Machine-learning estimates, not calculations

4H-SiC, P on the Si sublattice as a nearest neighbour of Lu occupying one Si site by ML-estimated HSE06 (remark: shallow levels aren't counted) → +1/0 level, VBM-referenced 0.44 eV